Estimated by a model fitted to DFT

## β-gallium oxide, Fe–Fe complex (Fe_Ga–Fe_Ga)
ML-predicted HSE results
remark: shallow levels aren't counted
transition level below conduction band (0/-1): 0.35 eV

## CuAu-type InGaAs2, La–vacancy complex (La_In–V_Ga), alloy with ordered site occupancy
ML-HSE results
remark: shallow levels aren't counted
transition level below conduction band (-1/-2): 0.21 eV

## C [Fd-3m], Sb on C's site next to Si on C's site
estimated HSE results
remark: shallow levels aren't counted
transition level below conduction band (+2/+1): 5.27 eV

## 4H-SiC [P63mc], Sc on Si's site next to Zn on C's site
estimated HSE results
remark: shallow levels aren't counted
transition level below conduction band (+2/+1): 3.09 eV

## low quartz (silica), Na–S complex (Na_Si–S_O)
estimated HSE results
remark: shallow levels aren't counted
transition level below conduction band (+1/-1): 5.04 eV

## molybdenite (molybdenum disulfide) [P63/mmc], Ge–Ti complex (Ge_Mo–Ti_Mo)
ML-predicted HSE results
remark: shallow levels aren't counted
transition level below conduction band (0/-1): 1.38 eV

## wurtzite aluminum nitride, Lu–Ni complex (Lu_Al–Ni_i)
ML-HSE results
remark: shallow levels aren't counted
transition level below conduction band (0/-1): 0.31 eV

## monoclinic zirconia, oxygen–zirconium divacancy (V_O–V_Zr)
ML-estimated HSE results
remark: shallow levels aren't counted
transition level below conduction band (0/-2): 3.6 eV

## monoclinic IGZO (InGaZnO4) [P2/m], Zr–vacancy complex (Zr_Ga–V_Ga), alloy with ordered site occupancy
surrogate HSE results
remark: shallow levels aren't counted
transition level below conduction band (-1/-2): 1.62 eV

## wurtzite gallium nitride, Ti–Cu complex (Ti_Ga–Cu_i)
ML-predicted HSE results
remark: shallow levels aren't counted
transition level below conduction band (+3/+2): 3.2 eV

## rock-salt magnesium oxide, Sb–Mn complex (Sb_Mg–Mn_i)
ML-estimated HSE results
remark: shallow levels aren't counted
transition level below conduction band (+6/+5): 5.77 eV

## zinc-blende indium phosphide, Fe–Nb complex (Fe_In–Nb_In)
ML-HSE results
remark: shallow levels aren't counted
transition level below conduction band (0/-1): 0.04 eV

## monoclinic hafnium oxide [P21/c], Fe–Y complex (Fe_Hf–Y_Hf)
surrogate HSE results
remark: shallow levels aren't counted
transition level below conduction band (+1/0): 5.2 eV

## cubic indium oxide, Mo–N complex (Mo_In–N_i)
ML-HSE results
remark: shallow levels aren't counted
transition level below conduction band (+2/+1): 0.53 eV

## tetragonal strontium titanate, Ge–Si complex (Ge_Sr–Si_Ti)
ML-estimated HSE results
remark: shallow levels aren't counted
transition level below conduction band (0/-2): 0.04 eV

## rutile (titanium dioxide), C–W complex (C_Ti–W_Ti)
ML-HSE results
remark: shallow levels aren't counted
transition level below conduction band (+3/+2): 3.03 eV